Estimated by a model fitted to DFT

Compound & Functional & Remark & Ideal work of separation (W_sep) [J/m2] \\
\hline
TaSb2 (10-1)/FeSe2 (010) & estimated r2SCAN+rVV10 & this method failed a lab check: work of separation & 1.69 \\
Pmn21 Ag3PS4(010) on R-3m RbLaO2(0001) & estimated r2SCAN+rVV10 & - & 0.35 \\